Surrogate-model predictions

{"compound": "zinc-blende InP", "space_group": "F-43m, no. 216", "system": "rhenium–indium complex (Re_In–In_i)", "method": "estimated HSE06 hybrid DFT", "association energy for Fermi energy at the valence band edge (positive if bound) [eV]": -0.98}
{"compound": "bixbyite In2O3", "space_group": "Ia-3, no. 206", "system": "silicon–hydrogen complex (Si_O–H_i)", "method": "estimated HSE06 hybrid DFT", "association energy for Si_O[2+] + H_i[+] -> (Si_O–H_i)[3+] (positive if bound) [eV]": 0.07}
{"compound": "Ga1 In1 O4 Zn1", "space_group": "P2/m, no. 10", "system": "fluorine–cobalt complex (F_O–Co_i), ordered mixed crystal", "method": "surrogate HSE06 hybrid DFT", "association energy for Fermi energy at the valence band edge (positive if bound) [eV]": -1.02}
{"compound": "4H-SiC", "system": "boron–fluorine complex (B_C–F_Si)", "method": "estimated HSE06 hybrid DFT", "association energy for B_C[-] + F_Si[+] -> (B_C–F_Si)[0] (positive if bound) [eV]": 2.39}
{"compound": "alpha-SnO", "system": "fluorine–germanium complex (F_O–Ge_Sn)", "method": "ML-predicted HSE06 hybrid DFT", "association energy for F_O[+] + Ge_Sn[0] -> (F_O–Ge_Sn)[+] (positive if bound) [eV]": 0}
{"compound": "zinc-blende ZnS", "system": "magnesium–silicon complex (Mg_Zn–Si_Zn)", "method": "ML-HSE06 hybrid DFT", "association energy for neutral pair from neutral constituents (positive if bound) [eV]": 0.21}
{"compound": "polar orthorhombic HfO2", "space_group": "Pca21, no. 29", "system": "silver–copper complex (Ag_Hf–Cu_i)", "method": "ML-estimated HSE06 hybrid DFT", "association energy for Ag_Hf[3-] + Cu_i[2+] -> (Ag_Hf–Cu_i)[-] (positive if bound) [eV]": 2.01}
{"compound": "wurtzite AlN", "space_group": "P63mc, no. 186", "system": "scandium–sodium complex (Sc_Al–Na_i)", "method": "ML-HSE06 hybrid DFT", "association energy for Fermi energy at mid-gap (positive if bound) [eV]": 0.17}
{"compound": "zircon (ZrSiO4)", "system": "magnesium–manganese complex (Mg_Si–Mn_Si)", "method": "ML-HSE06 hybrid DFT", "association energy for Mg_Si[+] + Mn_Si[2+] -> (Mg_Si–Mn_Si)[3+] (positive if bound) [eV]": 0.12}
{"compound": "alpha-quartz SiO2", "space_group": "P3221", "system": "C on Si's site next to interstitial Be", "method": "surrogate HSE06 hybrid DFT", "association energy for C_Si[0] + Be_i[2+] -> (C_Si–Be_i)[2+] (positive if bound) [eV]": 0.95}
{"compound": "alpha-Al2O3", "system": "arsenic–vacancy complex (As_Al–V_Al)", "method": "surrogate HSE06 hybrid DFT", "association energy for Fermi energy at the conduction band edge (positive if bound) [eV]": -1.51}
{"compound": "monoclinic ZrO2", "space_group": "P21/c, no. 14", "system": "vacancy–fluorine complex (V_O–F_i)", "method": "ML-predicted HSE06 hybrid DFT", "association energy for V_O[2+] + F_i[-] -> (V_O–F_i)[+] (positive if bound) [eV]": 1.62}
{"compound": "Si-I", "system": "substitutional vanadium dopant next to oxygen in an interstitial position", "method": "ML-predicted HSE06 hybrid DFT", "association energy for Fermi energy at mid-gap (positive if bound) [eV]": 0.57}
{"compound": "zinc-blende BN", "system": "niobium–yttrium complex (Nb_B–Y_B)", "method": "ML-HSE06 hybrid DFT", "association energy for Nb_B[0] + Y_B[0] -> (Nb_B–Y_B)[0] (positive if bound) [eV]": 0.7}
{"compound": "wurtzite GaN", "space_group": "P63mc", "system": "Cl on N's site next to Hf on Ga's site", "method": "ML-HSE06 hybrid DFT", "association energy for Cl_N[2+] + Hf_Ga[+] -> (Cl_N–Hf_Ga)[3+] (positive if bound) [eV]": -1.14}
{"compound": "diamond-cubic Ge", "system": "aluminum–zinc complex (Al_Ge–Zn_Ge)", "method": "surrogate HSE06 hybrid DFT", "association energy for Al_Ge[-] + Zn_Ge[2-] + h⁺ -> (Al_Ge–Zn_Ge)[2-] (positive if bound) [eV]": -0.41}
{"compound": "C", "space_group": "Fd-3m", "system": "vacancy of C next to interstitial Na", "method": "ML-predicted HSE06 hybrid DFT", "association energy for V_C[-] + Na_i[+] -> (V_C–Na_i)[0] (positive if bound) [eV]": 4.27}
{"compound": "CuAu-type In0.5Ga0.5As", "system": "calcium–selenium complex (Ca_In–Se_As), ordered mixed crystal", "method": "ML-estimated HSE06 hybrid DFT", "association energy for Ca_In[-] + Se_As[+] -> (Ca_In–Se_As)[0] (positive if bound) [eV]": 0.56}
{"compound": "rhombohedral LaAlO3", "system": "carbon–copper complex (C_O–Cu_i)", "method": "surrogate HSE06 hybrid DFT", "association energy for C_O[-] + Cu_i[+] -> (C_O–Cu_i)[0] (positive if bound) [eV]": 1.2}
{"compound": "ZB GaAs", "system": "lithium–lithium complex (Li_Ga–Li_i)", "method": "ML-estimated HSE06 hybrid DFT", "association energy for Li_Ga[2-] + Li_i[+] -> (Li_Ga–Li_i)[-] (positive if bound) [eV]": 0.97}
{"compound": "zinc-blende SiGe", "space_group": "F-43m", "system": "Sn on Ge's site next to a vacancy of Ge, an ordered alloy", "method": "ML-predicted HSE06 hybrid DFT", "association energy for neutral pair from neutral constituents (positive if bound) [eV]": 0.46}
{"compound": "CaF2", "space_group": "Fm-3m", "system": "As on F's site next to O on F's site", "method": "ML-HSE06 hybrid DFT", "association energy for As_F[2+] + O_F[0] -> (As_F–O_F)[2+] (positive if bound) [eV]": 2.66}
{"compound": "rutile SnO2", "system": "hafnium–hafnium complex (Hf_Sn–Hf_Sn)", "method": "estimated HSE06 hybrid DFT", "association energy for neutral pair from neutral constituents (positive if bound) [eV]": 0.15}
{"compound": "cubic Y2O3", "space_group": "Ia-3, no. 206", "system": "magnesium–nickel complex (Mg_Y–Ni_i)", "method": "ML-estimated HSE06 hybrid DFT", "association energy for Mg_Y[-] + Ni_i[2+] -> (Mg_Y–Ni_i)[+] (positive if bound) [eV]": 1.32}